Surrogate-model predictions

At the ML-estimated r²SCAN+rVV10 level, orthorhombic Sb₂Se₃(100)/cubic YNiBi(110) shows a work of separation of 1.11 J m⁻².
According to ML-estimated r²SCAN+rVV10, rock-salt InTe(111)/hexagonal LaCu₂(101̄0) has a work of separation of 2.1 J m⁻².
According to ML-estimated r²SCAN+rVV10, δ-NbN(100)/cubic Mg₂Ge(110) (remark: this method failed a lab check: work of separation) has a work of separation of 1.46 J m⁻².
According to ML-estimated r²SCAN+rVV10, bcc W(110)/monoclinic V₂Se₉(110) (remark: this method failed a lab check: work of separation) has a work of separation of 2.97 J m⁻².
At the ML-estimated r²SCAN+rVV10 level, hexagonal Ti₂AlC(0001)/cubic NiAl(110) shows a work of separation of 4.22 J m⁻².
According to ML-estimated r²SCAN+rVV10, Pm-3m NdZn(110) on P63/mmc V2AlC(0001) has a work of separation of 3.3 J m⁻².
At the ML-estimated r²SCAN+rVV10 level, Li(110) on top of LaOBr(001) (remark: this method failed a lab check: a work of adhesion's change between two substrates) shows a work of separation of 0.44 J m⁻².
At the ML-estimated r²SCAN+rVV10 level, hexagonal WC(112̄0)/hexagonal Cd(101̄0) shows a work of separation of 2.33 J m⁻².
At the ML-estimated r²SCAN+rVV10 level, tetragonal ZrS(001)/orthorhombic K₂PtS₂(001) (remark: this method failed a lab check: work of separation) shows a work of separation of 0.28 J m⁻².
At the ML-estimated r²SCAN+rVV10 level, Ni(111) on B-ended Mo2B(001) (CuAl2 structure) (remark: this method has passed no lab check, and failed one on pairs that react) shows a work of separation of 4.69 J m⁻².
According to ML-estimated r²SCAN+rVV10, cubic CuBr(100)/cubic KZnF₃(100) has a work of separation of 0.47 J m⁻².
At the ML-estimated r²SCAN+rVV10 level, body-centered tetragonal In(101)/rhombohedral LiCoO₂(0001) (remark: this method failed a lab check: work of separation) shows a work of separation of 0.69 J m⁻².
According to ML-estimated r²SCAN+rVV10, NaTl-type LiGa(111)/cubic BaS(100) (remark: this method failed a lab check: work of separation) has a work of separation of 0.63 J m⁻².
At the ML-estimated r²SCAN+rVV10 level, Pm-3m ScAl3(111) on P-6m2 NbN(10-10) shows a work of separation of 2.36 J m⁻².
According to ML-estimated r²SCAN+rVV10, cubic YIr₂(100)/cubic ScS(100) has a work of separation of 2.27 J m⁻².
At the ML-estimated r²SCAN+rVV10 level, rhombohedral PdCoO₂(0001)/cubic LaZn(100) shows a work of separation of 5.29 J m⁻².